Estimated by a model fitted to DFT

Task: estimate the estimated HSE06 result for the (B_W–Si_Se) defect complex in 2H-WSe2 (P6_3/mmc) (remark: shallow levels aren't counted).
Answer: ε(+1/0) − Ev 0.09 eV